The following values are all machine-learning estimates of the named functional's results, rather than calculations or measurements. Some random noise has been added.

The predicted segregation energy (negative when the best interface site is more stable than a site inside the semiconductor) for substitutional Te on the Si site at the plane of contact between ScZn12 and Si(111) (remark: an idealized interface), using ML-estimated r2SCAN, is -1.43 eV.
With ML-estimated r2SCAN, the relaxed separation energy per unit area for the Ta(110)/bixbyite-type In2O3(110) interface with 6.9 atoms of B per square nanometre (remark: not checked against measurements) is 2.22 J/m2.
The ML-estimated HSE06 prediction for the binding energy (drop in energy from two distant neutral defects to one neutral pair) of one Fe atom in an interstitial position and Mn at a site normally held by Si in adjacent positions in the SiGe, ordered as zinc blende (the real alloy is random) lattice is 2.1 eV.
The ML-estimated r2SCAN data give the dopant segregation energy (best interface site relative to the semiconductor interior, negative if the interface is preferred) for substitutional N at the plane of contact between NbAl3 and Si(001) (remark: an idealized interface) as about -2.2 eV.
The ML-estimated r2SCAN functional places the minimum segregation energy (interface minus semiconductor interior, at the most favourable site) for the YPt2/Si(001) interface with a single Se atom replacing Si (remark: an idealized interface) at -1.5 eV.
Our ML-estimated r2SCAN estimate of the segregation energy (final minus initial energy as the dopant leaves the semiconductor interior for the best interface site) for the Co interstitial at the Ti (hcp)/SiGe(001) interface (remark: an idealized interface) is -2.5 eV.
Estimated binding energy (drop in energy from two distant neutral defects to one neutral pair) for substitutional Mg immediately neighbouring an extra Fe atom between lattice sites in Ge (ML-estimated HSE06): 1.69 eV.
With the ML-estimated r2SCAN functional, the dopant segregation energy (positive if the dopant prefers the semiconductor interior to every interface site) for the Cr interstitial at the plane of contact between Ca5Ge3 and Si(001) (remark: an idealized interface) works out to -1.02 eV.
The pair dissociation energy (energy needed to split the neutral pair into isolated neutral defects) that ML-estimated HSE06 assigns to the Na interstitial and a single Ti interstitial side by side in GaAs (F-43m) is 0.6 eV.
For SiGe with Cd occupying one Si site sitting right next to the Nb_Ge substitutional defect (remark: all defects neutral), the binding energy at the ML-estimated HSE06 level of theory is 1.2 eV.
For Re occupying one Mo site in the first coordination shell of Pd at a site normally held by Mo in monolayer MoS2, we find the ML-estimated HSE06 defect-pair binding energy (all species neutral, positive for attraction) to be 1.3 eV.
ML-estimated r2SCAN separation energy per unit area (after relaxation, impurity kept on the side that minimizes the energy) for the Rh(001)/AlF3(10-10) (rhombohedral trifluoride structure) interface with F at an areal density of 10.8 nm^-2 (remark: not checked against measurements): 0.1 J/m².
The ML-estimated HSE06 result for the sequential binding energy (energy with which the preformed neutral cluster holds one further neutral interstitial) of a monovacancy with four In substituted in its first shell in Ge (Fd-3m) after capturing one Na atom in an interstitial position is 1.3 eV.
When the Sr_Ga substitutional defect and a single Ga vacancy on neighbouring sites in zinc-blende GaSb (remark: all defects neutral) is treated with ML-estimated HSE06, the defect-pair binding energy is 1.7 eV.
Our ML-estimated HSE06 estimate of the neutral-pair binding energy for an adsorbed vanadium atom with substitutional Pd on the W site as its nearest neighbour in monolayer WS2 is 5.38 eV.
The short answer is that the ML-estimated r2SCAN segregation energy (minimum dopant energy over interface sites minus its energy within the semiconductor) for PtSi (MnP type) on Ge(110) with the Na interstitial at the interface (remark: an idealized interface) is -1.2 eV.
System: a single C atom replacing Ge paired with a single Na atom replacing Si at nearest-neighbour distance in SiGe; functional: ML-estimated HSE06; binding energy (drop in energy from two distant neutral defects to one neutral pair): 1.13 eV.
ML-estimated r2SCAN puts the interfacial work of separation (both surfaces relaxed, impurity retained by the one that binds it more strongly) for Sb(0001)/Fe2P-type Pd2Si(11-21) with 2.8 B atoms per square nanometre between film and substrate (remark: not checked against measurements) at about 0.86 J/m².
